Estimates, from a fitted model

Each compound, then its ML-estimated Debye temperature Θ_D [kelvin]
CaP2 (Pnnm), 402
Hg0.88Mg0.12Te, 137
SrMn2Se2O, 248
MnSiBi3, 133
Nd3Sn4Au7, 164
Ca2Mn0.95Fe0.05O3, 551
ScSr2, 178
BaIS3, 172
Ce2Ni3Ge5, 318
Ce2S2O7, 384
NdGa3Ni, 315
TaPrVMoAs, 289
YZnNi4 (F-43m), 376
Ta5As3, 303
W2Rh, 359
RbLa4Co2Sb2As2, 211